Estimated by a model fitted to DFT

| crystal | symmetry | system | theory | remark | result |
|---|---|---|---|---|---|
| 4H-SiC | P63mc | Be_Si-Cu_i pair | ML-estimated HSE06 | - | binding energy (positive if they attract) (between neutral defects) 4.07 eV |
| wurtzite AlN | P63mc | Br on the N site next to a Mn_Al substitution | ML-HSE06 | - | energy released by the reaction Br_N(+2) + Mn_Al(+1) → Br_N–Mn_Al(+3) -0.62 eV |
| B4 ZnO | - | Ag on Zn's site next to interstitial Be | estimated HSE06 | shallow levels aren't counted | transition level above valence band (+2/+1) 0.03 eV |
| SiGe, ordered as zinc blende (the real alloy is random) | - | complex of substitutional copper on the germanium sublattice and a nickel atom at an interstitial site | ML-estimated HSE06 | shallow levels aren't counted | -1/-2 ionization level above the VBM 0.83 eV |